Properties predicted by machine learning for possibly hypothetical materials (not first-principles results)

[ML-r2SCAN+rVV10 with HSE06 band edges] sodium (110) in contact with barium oxide (001) (rock salt type): n-type barrier height = 0.7 eV
[ML-r2SCAN with HSE06 band edges] Sr2TiO3F2 in P4/nmm, N substitutional on O (remark: further charges may be stable): acceptor level (0/1-) above Ev = 1.9 eV
[ML-DFT-PBEsol] Ba5CaGa2Sn3N6 in P4/nmm: electron-phonon resistivity at 300 K = 52 micro-ohm cm
[ML-DFT-PBEsol] cobalt rhodium phosphide (CoRhP4) in P2_12_12: bulk modulus = 183 GPa